Sr₇Hf(BO₃)₆ (R3̄, No. 148), Sc_Hf defect | ML-HSE06 (remark: further charges may be stable) | ε(0/-) − Ev 0.79 eV
rocksaline MgMoN₂, C_N defect | ML-r2SCAN with HSE06 band edges (remark: further charges may be stable) | ε(0/-) − Ev 0.01 eV
Ca₂CdSe₃ (Cc, No. 9), Vac_Se defect | ML-HSE06 (remark: further charges may be stable) | ε(0/-) − Ev 3.10 eV
InTe (R3̄m, No. 166), Sb_Te defect | ML-DD-RSH-CAM (remark: further charges may be stable) | ε(0/-) − Ev 0.03 eV
Sr2CuO2I (R-3m), O on I's site | ML-HSE06 (remark: further charges may be stable) | ε(0/-) − Ev 0.99 eV
Ag2SiTe2S (Cmc21), Ag vacancy | ML-HSE06 (remark: further charges may be stable) | ε(0/-) − Ev 0.06 eV
AgInSeS (Cc), N on Se's site | ML-HSE06 (remark: further charges may be stable) | ε(0/-) − Ev 0.42 eV
CaZnSe₂ (P4̄m2, No. 115), Zn_Se defect | ML-HSE06 (remark: further charges may be stable) | ε(0/-) − Ev 2.51 eV
WSe₂ (P6₃/mmc, No. 194), Nb_W defect | ML-HSE06 (remark: further charges may be stable) | ε(0/-) − Ev 0.13 eV
GaAl₄P₅ (Imm2, No. 44), Mg_Al defect | ML-HSE06 (remark: further charges may be stable) | ε(0/-) − Ev 0.10 eV
Sr3As4 (Fdd2), C on As's site | ML-HSE06 (remark: further charges may be stable) | ε(0/-) − Ev 1.00 eV
Cs2S2 (P-62m), Cs vacancy | ML-HSE06 (remark: further charges may be stable) | ε(0/-) − Ev 0.71 eV
CdBeS2 (Pna21), N on S's site | ML-r2SCAN with HSE06 band edges (remark: further charges may be stable) | ε(0/-) − Ev 0.73 eV
MgTe₂O₅ (Pbcn, No. 60), N_O defect | ML-HSE06 (remark: further charges may be stable) | ε(0/-) − Ev 0.52 eV
Ag2InGaO4 (P-3m1), N on O's site | ML-HSE06 (remark: further charges may be stable) | ε(0/-) − Ev 0.72 eV
triclinic CaGe₂O₅, P_O defect | ML-HSE06 (remark: further charges may be stable) | ε(0/-) − Ev 3.05 eV
LaAlO₃ (R3̄c, No. 167), Mg_La defect | ML-HSE06 (remark: further charges may be stable) | ε(0/-) − Ev 0.35 eV
Ta₂RuPtSn₂ (I4̄2d, No. 122), Vac_Sn defect | ML-HSE06 (remark: further charges may be stable) | ε(0/-) − Ev 0.80 eV
Sr3BiO5 (Pm), N on O's site | ML-HSE06 (remark: further charges may be stable) | ε(0/-) − Ev 0.74 eV
Sr₃CaCd₄F₁₆ (I4₁/a, No. 88), Vac_Cd defect | ML-DD-RSH-CAM (remark: further charges may be stable) | ε(0/-) − Ev 3.52 eV
AgAl₂AsSe₂ (I4̄m2, No. 119), Vac_Se defect | ML-HSE06 (remark: further charges may be stable) | ε(0/-) − Ev 1.21 eV
NiInAlO4 (Cmcm), Li on Ni's site | ML-DD-RSH-CAM (remark: further charges may be stable) | ε(0/-) − Ev 2.06 eV
Ba₄SrAs₄ (Cmce, No. 64), O_As defect | ML-DD-RSH-CAM (remark: further charges may be stable) | ε(0/-) − Ev 0.83 eV
InGaN2 (I-42d), N on In's site | ML-r2SCAN with HSE06 band edges (remark: further charges may be stable) | ε(0/-) − Ev 1.77 eV
Cs₂RbSiF₇ (Cmmm, No. 65), Si_Rb defect | ML-r2SCAN with HSE06 band edges (remark: further charges may be stable) | ε(0/-) − Ev 6.77 eV
GeAs2Se4 (R-3m), As vacancy | ML-HSE06 (remark: further charges may be stable) | ε(0/-) − Ev 0.00 eV
Y₂OS₂ (P2₁/c, No. 14), Mg_Y defect | ML-HSE06 (remark: further charges may be stable) | ε(0/-) − Ev 0.36 eV
CrSeAt (Pmmn, No. 59), F_Se defect | ML-r2SCAN with HSE06 band edges (remark: further charges may be stable) | ε(0/-) − Ev 0.67 eV
MgSb₂H₄F₁₆ (P1̄, No. 2), Vac_Sb defect | ML-DD-RSH-CAM (remark: further charges may be stable) | ε(0/-) − Ev 5.92 eV
wurtzite-derived Mg₂PN₃, Mg_P defect | ML-HSE06 (remark: further charges may be stable) | ε(0/-) − Ev 1.10 eV
TlLiYS3 (Cmcm), Li on Tl's site | ML-HSE06 (remark: further charges may be stable) | ε(0/-) − Ev 1.03 eV
BaIn₂O₄ (P2₁/m, No. 11), Ti_In defect | ML-r2SCAN with HSE06 band edges (remark: further charges may be stable) | ε(0/-) − Ev 4.21 eV